# Surrogate-model predictions (not first-principles results)

Formula  Method  Remark  n-SBH [eV]
monolayer tungsten disulfide on a ruthenium(0001) electrode  ML-r²SCAN+rVV10 with HSE06 band edges  this method failed a lab check  0.8
monolayer GaTe on Cd(10-10)  ML-r²SCAN+rVV10 with HSE06 band edges  this method failed a lab check  0.5